ML-r2SCAN with hybrid band edges predicts that the Ge0.8Nb0.2O2.1/4H-SiC heterojunction (remark: a learned potential made the glass; this method failed a lab check) has a conduction band offset (Ge0.8Nb0.2O2.1 minus 4H-SiC) of 0.40 eV.
ML-DFT (r2SCAN) gives the (0001) surface of Ca7MgAs8O28 in P-3m1 an E_vac − E_VBM of 6.23 eV.
ML-r2SCAN+rVV10 with HSE06 band edges gives a film of Ag (111) on La-ended La2SiO5 (010) a Schottky barrier Φn of 2.65 eV.
ML-DFT (r2SCAN) predicts that the (110) surface of Sr6Fe8Se15 in I4/m (from the bulk band edges) has an E_vac − E_VBM of 3.97 eV.
an ML model of a dielectric-dependent hybrid with spin–orbit coupling predicts that a Ba0.5Pb0.5Sn0.75Ti0.25O3/Na0.5K0.5SbO3 heterostructure, pseudomorphic on PbZr0.75Sn0.25O3(001) (remark: this method failed a lab check) has a valence band lineup (Ba0.5Pb0.5Sn0.75Ti0.25O3 measured from K0.5Na0.5SbO3) of 0.53 eV.
ML-HSE06 with spin–orbit coupling gives In0.9375Al0.0625As/ZnSe0.25Te0.75 on AlSb(110) (remark: this method failed a lab check) a conduction band lineup (ZnSe0.25Te0.75 measured from In0.9375Al0.0625As) of 1.08 eV.
ML-DFT (r2SCAN) predicts that the (010) surface of molybdenum aluminum carbide (Mo5AlC2) in Immm has a γ_surf of 2.49 J/m^2.
ML-r2SCAN with HSE06 band edges predicts that the point defect Mg(Al) in aluminum nitride (AlN) in P4_2/mnm (under the most favorable growth conditions for the defect) (remark: further charges may be stable) has a formation energy for EF in the middle of the band gap of 0.68 eV.